Properties predicted by machine learning for materials that may not exist.

Compound, Space group, Method, Poisson's coefficient ν
LaZn3Ga, #67, ML-r2SCAN meta-GGA, 0.248
Pr6Sb3AsP2, C2/m, ML-r2SCAN+rVV10, 0.248
SrYMg4, F-43m, ML-r2SCAN meta-GGA, 0.234
Sn3Al2Si3O12, Cc, ML-r2SCAN+U, 0.229
Ho2FeGe2, #12, ML-r2SCAN meta-GGA, 0.234
MnNiSi4, #166, ML-r2SCAN meta-GGA, 0.297
CsAl2Cl7, Pna21, ML-r2SCAN+rVV10, 0.294
Y6TeIr2, P-31m, ML-r2SCAN meta-GGA, 0.329
SrTi3Bi4, #69, ML-r2SCAN meta-GGA, 0.248
Zr2AgRh4P4, #6, ML-r2SCAN meta-GGA, 0.336
TiSbS2, C2/c, ML-r2SCAN meta-GGA, 0.333
Zr4Bi2Sb, I-42d, ML-r2SCAN meta-GGA, 0.299
CaRuZn, #26, ML-r2SCAN meta-GGA, 0.311
Sr9Sc3Al8C8, #15, ML-r2SCAN meta-GGA, 0.234
Al2NiTe2, #194, ML-r2SCAN+rVV10, 0.249
BaPd8, #139, ML-r2SCAN meta-GGA, 0.377
Ni6ZnGe, P-6m2, ML-r2SCAN meta-GGA, 0.330
ordered Zn1.5Cd1.5In2Sb2S3, #161, ML-r2SCAN+rVV10, 0.318
Hf6RuMg2, #189, ML-r2SCAN meta-GGA, 0.300
Mg2MnSi2P3, #194, ML-r2SCAN meta-GGA, 0.231
B10H12O3N2, #1, ML-r2SCAN+rVV10, 0.297
CaMn2Cl6, #220, ML-r2SCAN+U+rVV10, 0.315
CaMg2CrN4, #31, ML-r2SCAN meta-GGA, 0.323
Au3Al2Bi2, #12, ML-r2SCAN meta-GGA, 0.382
HgMn2(PO4)3, #167, ML-r2SCAN+U, 0.321
Sn3W2N8, #225, ML-r2SCAN meta-GGA, 0.290
La2IrB10, #55, ML-r2SCAN meta-GGA, 0.195
Cu2AsF, #4, ML-r2SCAN+rVV10, 0.378
Na2Li2GeN4O10, Aea2, ML-r2SCAN meta-GGA, 0.286
Sr2Co3PtGa4, #115, ML-r2SCAN meta-GGA, 0.296
IrOF, #156, ML-r2SCAN+rVV10, 0.265
MgSi3, #11, ML-r2SCAN meta-GGA, 0.255